Estimates, from a fitted model

Columns: ML-estimated band-gap energy [eV]; ML-estimated room-temperature thermal conductivity [W/(m K)]; ML-estimated bulk modulus [GPa]
SrHf₀.₆₁Ti₀.₃₉O₃ (Pm-3m): 3.61 5.5 158
KYSnTe₄: 0.98 0.70 18.5
Mo₃N₂Br₁₁ (Pca2₁): 1.67 1.20 11.1
KCaBi: 0.50 1.77 24.6
RbBaLuV₂O₈: 3.34 1.73 57
Cu₁.₉₆Se₀.₀₆S₀.₉₄: 1.94 0.89 87
PbSbO₂F: 2.99 1.00 46.2
CsErMg₀.₂Zn₀.₈Se₃: 2.53 0.88 28.4
Na₀.₁Li₀.₉ZnS: 2.92 2.45 52
K₂TeW₂O₉ (Cc): 3.70 1.18 43.6
LiCd(PO2)3: 5.00 1.93 41.6
Ga₃Sb₇S₆O₉: 2.55 1.90 32.9
Tl2Sn(SbSe3)2 (P-3): 0.90 0.497 25.5
Nd₃Mg₀.₅Si₀.₅Ge₀.₅S₇: 2.64 1.00 68
SmVS₀.₆O₃.₄ (I4₁/amd): 2.64 3.59 111
Ga₀.₉₆Zn₀.₀₄N: 3.21 67 198